ML estimates for real and hypothetical materials.

When La7Sc14Pd7Ru3 [P4/nmm, no. 129] is calculated with ML-r2SCAN meta-GGA, the reflectance at a wavelength of 550 nm is 53.1 %.